Estimates, from a fitted model

For each compound: ML-estimated volume per atom V₀ [Å³]; ML-estimated thermal conductivity [W/(m K)]; ML-estimated formation enthalpy [eV/at.]
Ni2Cd2V2P3F13: 13.56, 1.61, -2.4
Fe7Bi10H8O18 [P-1]: 14.22, 2.48, -1.1
CaH2Ge2O4: 13.80, 1.96, -1.7
Rb3Bi3Sb4Te6Se6: 33.6, 0.477, -0.45
Y0.9Sc0.1Te [Fm-3m]: 28.3, 9.1, -1.6
Co3Mn3O14TeV2 [P321]: 11.83, 1.90, -1.9
Na3La5SO8: 17.04, 1.68, -3.1
ScP2NO7F4: 14.01, 1.72, -2.4
Gd6Si6In2Br2O23: 13.58, 2.12, -3.3
AlCr6As: 12.61, 6.8, -0.19
Tc0.97Ni0.03: 14.27, 39.3, -0.06
LiAlRu2: 13.26, 42.2, -0.29
Y5I10Co4: 31.1, 1.04, -1.1
KMnSb0.94Bi0.06: 29.6, 3.02, -0.44
La2S2Ni3: 18.55, 3.97, -1.2
Rb2Bi3Se6: 32.1, 0.63, -0.66